Estimated by a model fitted to DFT

Within ML-estimated r2SCAN+rVV10, trigonal La2O2Se (0001)/hexagonal PbI2 (0001) [4H polytype] is found to have an interface separation energy of 0.22 J m-2.
Fm-3m Ca(111) on I4/mcm Ni2B(101) was studied in ML-estimated r2SCAN+rVV10, where its interface separation energy equals 2.9 J m-2.
Within ML-estimated r2SCAN+rVV10, antiperovskite Ti3InN (110)/cubic SrTl (100) is found to have an interface separation energy of 2.73 J m-2.
Within ML-estimated r2SCAN+rVV10, hexagonal MoC (10-10)/cubic Mg3NF3 (100) (remark: this method failed a lab check: work of separation) is found to have an interface separation energy of 1.36 J m-2.
Within ML-estimated r2SCAN+rVV10, trigonal Zr5Te6 (10-10)/tetragonal Bi2O2Te (112) (remark: this method failed a lab check: work of separation) is found to have an interface separation energy of 0.91 J m-2.
Immm Ti3B4(001) on P4/mmm CoPt(101) was studied in ML-estimated r2SCAN+rVV10, where its interface separation energy equals 4.15 J m-2.
Within ML-estimated r2SCAN+rVV10, cubic RuAl (111)/face-centered cubic Ag (110) is found to have an interface separation energy of 2.69 J m-2.
the LiF (110)–Ru (0001) interface was studied in ML-estimated r2SCAN+rVV10 (remark: this method failed a lab check: a work of adhesion's change between two substrates), where its work of interfacial separation per unit area equals 0.68 J m-2.
tetragonal Hf2Si (101)/cubic MgAu (100) was studied in ML-estimated r2SCAN+rVV10, where its interface separation energy equals 3.05 J m-2.
Within ML-estimated r2SCAN+rVV10, cubic YPd3 (100)/hexagonal WC (10-11) is found to have an interface separation energy of 3.76 J m-2.
tetragonal InBi (102)/fcc Cu (111) was studied in ML-estimated r2SCAN+rVV10, where its interface separation energy equals 1.54 J m-2.
Within ML-estimated r2SCAN+rVV10, hexagonal Ho (10-10)/β-Ta2N (11-2-1) is found to have an interface separation energy of 3.42 J m-2.
Within ML-estimated r2SCAN+rVV10, cubic NiAl (110)/cubic Co2MnSi (111) is found to have an interface separation energy of 3.47 J m-2.
Within ML-estimated r2SCAN+rVV10, Sn(100) on InTaO4(010) (wolframite structure) (remark: this method failed a lab check: a work of adhesion's change between two substrates) is found to have a work of interfacial separation per unit area of 0.82 J m-2.
tetragonal Cu2CdSiTe4 (001)/cubic HfPdSn (100) was studied in ML-estimated r2SCAN+rVV10, where its interface separation energy equals 1.7 J m-2.
Within ML-estimated r2SCAN+rVV10, cubic Mg2Ge (110)/cubic Cu3TaS4 (110) is found to have an interface separation energy of 0.97 J m-2.